Sn3Al/a-Al2O3 gate stack by ML-DFT (r2SCAN) (remark: a learned potential made the glass; this method failed a lab check) → gate electrode EWF 4.1 eV
Ti3Fe on amorphous HfO2 with 7 O/nm² between them by ML-DFT (r2SCAN) (remark: a learned potential made the glass; this method failed a lab check) → gate electrode EWF 3.6 eV
crystalline W3Ir on amorphous ZrO2 with 2 O/nm² between them by ML-DFT (r2SCAN) (remark: a learned potential made the glass; this method failed a lab check) → gate electrode EWF 4.3 eV
crystalline Mo3Ti/a-ZrO2 gate stack by ML-DFT (r2SCAN) (remark: a learned potential made the glass; this method failed a lab check) → gate electrode EWF 3.8 eV